These calculated values have been blurred a little, so none is exact.

Note that the approximate r2SCAN meta-GGA segregation energy at the deepest site for Na in Ir at 700 K is -1.44 eV.
The approximate r2SCAN meta-GGA data give the segregation energy at the deepest site for vanadium in Al at 850 K as -0.5 eV.
Method: approximate HSE06 hybrid DFT; property: migration barrier (within the (1 1 1) plane); structure: Br_i migration in fluorite-type calcium difluoride (Fm-3m, no. 225, 1- charge state); value: 0.61 eV.
According to approximate r2SCAN meta-GGA, the activation energy of diffusion for migration of the Pt_W–V_W pair in bcc wolfram (Im-3m, no. 229) equals 4.91 eV.
For the segregation energy (from the interior of Si) of Na_i at the GaP/Si(001) heterointerface (1.69 x 10^14 cm^-2), approximate r2SCAN meta-GGA yields -0.03 eV.
Note on Sn on C's site next to a vacancy of C in C (Fd-3m): binding energy (positive if they attract) (Sn_C(0) + v_C(0) → Sn_C–v_C(0)) with approximate HSE06 hybrid DFT is about 9.62 eV.
Approximate r2SCAN+rVV10 puts the work of separation for B1 NdS(100) on monoclinic La2SiO5(010) (remark: this method failed a lab check: work of separation) at 0.5 J/m².
